Predictions of a model fitted to DFT for possibly hypothetical materials (not simulated directly)

formula & symmetry & case & functional & remark & result \\
\hline
Ag$_3$SbCl$_8$ & No. 21 & - & ML-r²SCAN+rVV10 & - & hole mass 1.5 m_e \\
AgYTe$_2$ (100) on a CaTe (100) substrate & - & - & ML-r²SCAN+rVV10 with HSE06 band edges & - & valence offset (film less substrate) -0.5 eV \\
Ga$_4$VLa$_3$O$_{16}$ & No. 81 & - & ML-r²SCAN+U & - & shear modulus 36 GPa \\
HgMg$_{14}$CuO$_{16}$(001) surface & No. 47 & from the bulk band edges & ML-r²SCAN+U & - & ionization potential 4.1 eV \\
BaVOF4 & Fdd2 & - & ML-r²SCAN+U and HSE06 & - & electronic permittivity 2.6 \\
Cu4TeSeS2 & P1 & - & ML-r²SCAN+rVV10 & - & plasma frequency 3.5 eV \\
Ti$_2$MgO$_5$ & No. 12 & yttrium atom occupying a titanium lattice site, growth conditions giving the lowest defect formation energy & ML-r²SCAN with HSE06 band edges & further charges may be stable & formation energy with Fermi level in mid gap 2.0 eV \\
Li2TiSiO5 & P4/nmm & interstitial H & ML-r²SCAN with HSE06 band edges & further charges may be stable & transition level above valence band (+1/0) 4.0 eV \\